At the ML-r²SCAN+rVV10 level, Cd2 Ga1 N4 Ta1 [I-42m, tetragonal] shows a formation energy of -0.46 eV/atom.